Estimated by a model fitted to DFT

| compound | method | remark | W_sep [J/m^2] |
|---|---|---|---|
| YMg(111)/cubic C(111) | ML-r2SCAN+rVV10 | this method failed a lab check: work of separation | 4.4 |
| F-43m SiC(100) on Pnnm CaBr2(010) | ML-r2SCAN+rVV10 | - | 1.5 |
| Al(110)/CaS(100) | ML-r2SCAN+rVV10 | this method failed a lab check: work of separation | 0.6 |
| Nb₅Ge₃(110)/LaPb₃(100) | ML-r2SCAN+rVV10 | - | 2.2 |
| P6/mmm ThIr5(11-21) on I-42m Cu2ZnGeSe4(101) | ML-r2SCAN+rVV10 | this method failed a lab check: work of separation | 3 |
| P63mc CuI(10-10) on Fm-3m MgS(100) | ML-r2SCAN+rVV10 | - | 0.4 |
| Mo₃Ge(110)/Si₂CN₄(100) | ML-r2SCAN+rVV10 | this method failed a lab check: work of separation | 2.4 |
| P-4m2 InGaAs2(100) [zincblende (110)] on P-3m1 MgI2(01-11) | ML-r2SCAN+rVV10 | - | 0.3 |
| Cu₃Al(100)/BaCO₃(100) | ML-r2SCAN+rVV10 | this method failed a lab check: work of separation | 0.7 |
| NbSi₂(10-10)/Sc₂Se₃(001) | ML-r2SCAN+rVV10 | this method failed a lab check: work of separation | 1.5 |
| Cu₃Au(110)/NdZn(110) | ML-r2SCAN+rVV10 | - | 2.8 |
| V₃Sb(110)/HfO₂(001) [Pbca] | ML-r2SCAN+rVV10 | this method failed a lab check: work of separation | 3.1 |
| Pnma IrGe(001) on I-4 Cu2ZnSnS4(100) | ML-r2SCAN+rVV10 | this method failed a lab check: work of separation | 1.5 |
| P4/mmm TiAl(101) on Pm-3m Ni3Si(100) | ML-r2SCAN+rVV10 | - | 5.2 |
| Mg₄Nb₂O₉(0001)/AlN(10-10) | ML-r2SCAN+rVV10 | - | 2 |
| Cmcm Hf3AlN(001) on Fm-3m Ag(111) | ML-r2SCAN+rVV10 | - | 2.5 |
| RuO₂(101)/ZrSiS(001) | ML-r2SCAN+rVV10 | - | 0.7 |
| Cmcm ZrSi2(021) on P-421m AgYTe2(101) | ML-r2SCAN+rVV10 | this method failed a lab check: work of separation | 1 |
| Nb(110)/Cu₃Sn(001) | ML-r2SCAN+rVV10 | - | 3.1 |
| YPt₃(111)/Ba₂BiSbO₆(0001) | ML-r2SCAN+rVV10 | this method failed a lab check: work of separation | 2 |
| Zr₅Si₃(10-10)/cubic ZnS(110) | ML-r2SCAN+rVV10 | this method failed a lab check: work of separation | 2.3 |
| P42/mnm MoO2(101) on I4/mmm In(110) | ML-r2SCAN+rVV10 | - | 1.1 |
| Nb₃Al₂C(110)/LaOF(100) | ML-r2SCAN+rVV10 | this method failed a lab check: work of separation | 1.5 |
| AlB₂(0001)/tetragonal MoO₂(100) | ML-r2SCAN+rVV10 | - | 3.2 |